Lu3AlO (Pm-3m), (221) surface by ML-r2SCAN => E$_{surf}$ 1.33 J/m^2
HMg$_{3}$Ti$_{7}$CS$_{16}$ (P1) by ML-r2SCAN+U => shear modulus 28.9 GPa
Mg2RhPd4AlB2 (P4mm) by ML-r2SCAN => shear modulus 63 GPa
NiAl(110)–single-layer MoSi$_{2}$N$_{4}$ interface by ML-r2SCAN+rVV10 with HSE06 band edges (remark: this method failed a lab check) => n-type Schottky barrier height 1.02 eV
amorphous Si20As19Se61 by an ML model of a learned potential => density (d) 3.48 g/cm3
RbKNb$_{2}$O$_{6}$ (rubidium potassium niobium oxide) (Fm$\bar{3}$m) by ML-r2SCAN => shear modulus 117 GPa
Ba8Ni3Ta4O24 (Pm), at 300 K by ML-r2SCAN+U => lattice thermal conductivity without isotope scattering 2.58 W m-1 K-1
BaMg$_{2}$V$_{2}$O$_{8}$ (barium magnesium vanadium oxide) (I4$_{1}$/acd) by ML-r2SCAN => heat of formation -2.98 eV per atom
cubic ScAl$_{3}$(110)/orthorhombic Ag$_{3}$AsS$_{4}$(010) by ML-r2SCAN+rVV10 (remark: this method failed a lab check) => ideal work of separation 2.31 J/m^2
Zn$_{0.5}$Mg$_{0.5}$Se/GaAs$_{0.875}$P$_{0.125}$ interface, strained to GaP (110) by ML-HSE06+SOC (remark: this method failed a lab check) => electron barrier from Zn$_{0.5}$Mg$_{0.5}$Se into GaAs$_{0.875}$P$_{0.125}$ 0.12 eV
cubic Mg$_{3}$P$_{2}$, Ni replacing P (Ni$_{P}$) by ML-r2SCAN with HSE06 band edges (remark: further charges may be stable) => (+1/0) CTL above the VBM 0.85 eV
zincblende MgTe, Mg$_{i}$ migration, ion charge: 2, path: the easiest by ML-r2SCAN+rVV10 on a learned potential's paths => migration barrier 0.71 eV